Estimated by a model fitted to DFT

Within estimated HSE06, a nearest-neighbor pair of substitutional boron on the silicon sublattice and an aluminum atom occupying a silicon site in HfSiO4 in I41/amd (remark: shallow levels aren't counted) is found to have a E(-1/-2) − E_VBM of 1.69 eV.